Estimates for ideal, clean interfaces

With ML-predicted r²SCAN+rVV10, we obtain for fergusonite GdNbO$_{4}$ (010)/tetragonal MgH$_{2}$ (100) an ideal work of separation of 0.94 J m⁻².